Source of all values: a machine-learned model estimating the named method's output, not calculations or measurements. Some random noise has been added.

This section concerns an interface holding 0.17 ML of F between Ni(001) and In2O3(110) (bixbyite structure) (remark: this method failed a lab check: a work of adhesion's change between two substrates), whose relaxed work of separation (cost per unit area of detaching the film, with the impurity on the more favourable face) in ML-estimated r2SCAN+rVV10 is 2.0 J/m2.
For a film of Rh(111) on Ga2O3(010) (β-gallia structure) with 9.5e14 C atoms per square centimetre at the interface (remark: this method failed a lab check: a work of adhesion's change between two substrates), the relaxed work of adhesion at the ML-estimated r2SCAN+rVV10 level of theory is 1.9 J/m².
Modelling the W(110)/HfN(110) (rock salt structure) junction incorporating S at a dose of 4.6e14 cm^-2 (remark: not checked against measurements) with ML-estimated r2SCAN, one finds that the relaxed separation energy per unit area is about 2.1 J/m2.
Checked the ML-estimated r2SCAN film-substrate work of separation (including relaxation, with the impurity remaining on the surface where it is more stable) for the Na(110)/Sc2O3(110) (bixbyite structure) junction incorporating an amount of N equivalent to 1.25 ML (remark: not checked against measurements) and got 0.85 J/m².
This section concerns Mo(110) on Nb2O5(111) (B-type pentoxide structure) with C at a dose of 1.4e15 cm^-2 trapped beneath the film (remark: this method failed a lab check: a work of adhesion's change between two substrates), whose relaxed film-substrate work of separation in ML-estimated r2SCAN+rVV10 is about 0.77 J/m².
Turning to C-ended tungsten carbide-type WC(0001) covered first with Cl at an areal density of 11.7 nm^-2 and then with Ag(111) (remark: not checked against measurements), the ML-estimated r2SCAN interfacial work of separation amounts to 0.13 J/m2.
With ML-estimated r2SCAN+rVV10, the work of separation for Ta(110)/AlF3(01-12) (rhombohedral trifluoride structure) with a sheet density of 4.2e14 S atoms per cm² between film and substrate (remark: this method failed a lab check: a work of adhesion's change between two substrates) is 1.0 J/m2.
The interfacial work of separation (both surfaces relaxed, impurity retained by the one that binds it more strongly) that ML-estimated r2SCAN assigns to the W(110)/La2SiO5(-101) (X1 oxyorthosilicate structure) interface with S at a coverage of 0.62 ML (remark: not checked against measurements) is 0.0 J/m².
Going by ML-estimated r2SCAN+rVV10, the work of separation (relaxed, with the impurity staying on whichever surface gives the lower energy) for a layer of Na(110) on a substrate of ZrO2(210) (polar orthorhombic hafnia structure) with Cl impurities at 1.0e15 cm⁻² sandwiched between them (remark: this method failed a lab check: a work of adhesion's change between two substrates) should be 1.3 J/m2.
For the relaxed work of separation (impurity left on the energetically preferred surface) for Al3Sc(111) deposited over N at a coverage of 0.44 ML on B-ended HfB2(0001) (aluminium diboride structure) (remark: this method has passed no lab check, and failed one on pairs that react), the ML-estimated r2SCAN+rVV10 value is about 2.5 J/m2.
We consider an overlayer of Au(111) on Ta3N5(011) (pseudobrookite structure) with 4.5 Zr atoms per square nanometre at the buried interface (remark: this method failed its lab check), for which the ML-estimated r2SCAN+rVV10 interfacial work of separation (both surfaces relaxed, impurity retained by the one that binds it more strongly) is 2.0 J/m².
